Machine-learning estimates, not calculations

Crystal  Method  Remark  W_sep [J m⁻²]
LaPd3(100)/Ba2ZnO3(001) interface  ML-r2SCAN+rVV10  this method failed a lab check: work of separation  1.14
R-3m Bi2GeTe4(0001) on I4/mcm BaTe2(100)  ML-r2SCAN+rVV10  -  0.37
SrSb2O6(10-11)/GaF3(01-12) interface  ML-r2SCAN+rVV10  -  1.09
LaS(100)/KCuO2(010) interface  ML-r2SCAN+rVV10  this method failed a lab check: work of separation  2.69
Pnma Ni2Si(100) on Cmcm BaPd(010)  ML-r2SCAN+rVV10  -  1.81
Fd-3m LaRu2(100) on Cmc21 Y3GaO6(110)  ML-r2SCAN+rVV10  this method failed a lab check: work of separation  1.67
Pm-3n V3Sn(100) on R3m InSe(0001)  ML-r2SCAN+rVV10  this method failed a lab check: work of separation  1.48
ScRh3(100)/CoPt(001) interface  ML-r2SCAN+rVV10  -  5.63
P41212 Ti5Si4(001) on Pm-3m NbIr3(111)  ML-r2SCAN+rVV10  -  4.3
Nb(110)/CaZrO3(001)  ML-r2SCAN+rVV10  this method failed a lab check: a work of adhesion's change between two substrates  1.96
Sn(110)/W2B(211) interface  ML-r2SCAN+rVV10  -  2.79
Ti(10-10)/YGe3(010) interface  ML-r2SCAN+rVV10  -  4.18